{"compound": "GeSiAsS glass (atomic ratio Ge:Si:As:S = 2:3:2:93)", "method": "ML-r2SCAN+D3", "remark": "a learned potential made the glass", "formation energy [eV/atom]": -0.1}
{"compound": "GaGeSiS glass (atomic ratio Ga:Ge:Si:S = 20:37:19:24)", "method": "ML-r2SCAN+D3", "remark": "a learned potential made the glass", "formation energy [eV/atom]": -0.2}
{"compound": "amorphous Ge60Te7Se33", "method": "ML-r2SCAN+D3", "remark": "a learned potential made the glass", "formation energy [eV/atom]": 0.0}
{"compound": "amorphous Sc42Al31Si27 oxide", "method": "ML-r2SCAN", "remark": "a learned potential made the glass", "formation energy [eV/atom]": -3.3}
{"compound": "GeSiAsTe glass (atomic ratio Ge:Si:As:Te = 5:6:7:82)", "method": "ML-r2SCAN+D3", "remark": "a learned potential made the glass", "formation energy [eV/atom]": 0.1}
{"compound": "amorphous Si50Sr31Sc19 oxynitride with 22% N", "method": "ML-r2SCAN", "remark": "a learned potential made the glass", "formation energy [eV/atom]": -2.8}
{"compound": "Al–Mg–O–N glass (42.8 at.% Al, 1.3 at.% Mg, 36.3 at.% O and 19.5 at.% N)", "method": "ML-r2SCAN", "remark": "a learned potential made the glass", "formation energy [eV/atom]": -2.4}
{"compound": "amorphous Sb9Ge6As5Se80", "method": "ML-r2SCAN+D3", "remark": "a learned potential made the glass", "formation energy [eV/atom]": 0.0}
{"compound": "Si–La–O–N glass (18.6 at.% Si, 18.6 at.% La, 58.4 at.% O and 4.4 at.% N)", "method": "ML-r2SCAN", "remark": "a learned potential made the glass", "formation energy [eV/atom]": -3.2}
{"compound": "GaGeSe glass (atomic ratio Ga:Ge:Se = 14:27:59)", "method": "ML-r2SCAN+D3", "remark": "a learned potential made the glass", "formation energy [eV/atom]": -0.3}
{"compound": "amorphous Ge93Y4Sc3 oxynitride with 9% N", "method": "ML-r2SCAN", "remark": "a learned potential made the glass", "formation energy [eV/atom]": -2.0}
{"compound": "Si–Sr–La–O glass (20.1 at.% Si, 9.5 at.% Sr, 8.3 at.% La and 62.1 at.% O)", "method": "ML-r2SCAN", "remark": "a learned potential made the glass", "formation energy [eV/atom]": -3.2}
{"compound": "Si–Al–O glass (22.4 at.% Si, 13.1 at.% Al and 64.5 at.% O)", "method": "ML-r2SCAN", "remark": "a learned potential made the glass", "formation energy [eV/atom]": -3.0}
{"compound": "SiAsTeS glass (atomic ratio Si:As:Te:S = 10:10:12:68)", "method": "ML-r2SCAN+D3", "remark": "a learned potential made the glass", "formation energy [eV/atom]": -0.2}
{"compound": "GeSiSeS glass (atomic ratio Ge:Si:Se:S = 6:15:40:39)", "method": "ML-r2SCAN+D3", "remark": "a learned potential made the glass", "formation energy [eV/atom]": -0.3}
{"compound": "Al–Si–Y–O glass (27.7 at.% Al, 7.7 at.% Si, 3.1 at.% Y and 61.5 at.% O)", "method": "ML-r2SCAN", "remark": "a learned potential made the glass", "formation energy [eV/atom]": -3.1}